Surrogate-model predictions

We ran ML-estimated r2SCAN+rVV10 on I4/mcm W5Si3(100) on Pm-3m Ni3Si(100) and found that its W_sep is 4.2 J/m2.
When Hf(101̄0) grown on NbSi₂(0001) is calculated with ML-estimated r2SCAN+rVV10, the W_sep is 4.1 J/m2.
When Pr₂O₂Se(011̄1) grown on tetragonal PbTiO₃(100) is calculated with ML-estimated r2SCAN+rVV10, the W_sep is 1.5 J/m2.
When NbB(001) grown on hexagonal Co(0001) is calculated with ML-estimated r2SCAN+rVV10, the W_sep is 4.2 J/m2.
We ran ML-estimated r2SCAN+rVV10 on Ti₃AlC(110) grown on Nb₃Ge(110) and found that its W_sep is 5.3 J/m2.
We ran ML-estimated r2SCAN+rVV10 on TiSb₂(101) grown on RbTmO₂(0001) (remark: this method failed a lab check: work of separation) and found that its W_sep is 0.4 J/m2.
We ran ML-estimated r2SCAN+rVV10 on Ni(111) grown on Ni₃P(101) and found that its W_sep is 3.8 J/m2.
We ran ML-estimated r2SCAN+rVV10 on P63mc GaN(11-20) on P63/mmc WS2(0001) and found that its W_sep is 0.3 J/m2.
We ran ML-estimated r2SCAN+rVV10 on Y₃Ge₅(011) grown on NiSi₂(110) and found that its W_sep is 1.6 J/m2.